Estimated by a model fitted to DFT

Compound, Symmetry, Case, Functional, Remark, Result
wurtzite AlN, P63mc, Ga on N's site next to Si on Al's site, estimated HSE, shallow levels aren't counted, transition level above valence band (+4/+3) 0.44 eV
m-hafnium oxide, -, Cu_i-Ti_Hf, ML-estimated HSE, shallow levels aren't counted, transition level above valence band (+3/+2) 0.71 eV
ceria (CeO2), "Fm-3m, cubic", complex of interstitial vanadium and an In dopant on a Ce site, surrogate HSE, -, binding energy (positive if they attract) (between neutral defects) 3.27 eV
hexagonal gallium nitride, -, C_i-V_N, estimated HSE, -, binding energy (positive if they attract) (Fermi level at the conduction band's bottom) 2.93 eV
SiC, P63mc, "Mn migration by the vacancy mechanism, 4H, on C's site, paired with a vacancy of C, charge -1", ML-r²SCAN, -, migration barrier 4.66 eV
sapphire (alumina), -, Sn_Al-C_O, ML-estimated HSE, -, binding energy (positive if they attract) (Fermi level at the conduction band's bottom) 0.07 eV
rutile titanium dioxide, "P4_2/mnm, tetragonal", C_Ti-Ag_Ti, ML-estimated HSE, -, binding energy (positive if they attract) (Ag_Ti(-1) + C_Ti(0) → Ag_Ti–C_Ti(-1)) 0.86 eV
monoclinic zirconia, -, N_O-K_Zr, estimated HSE, shallow levels aren't counted, transition level above valence band (-1/-2) 2.75 eV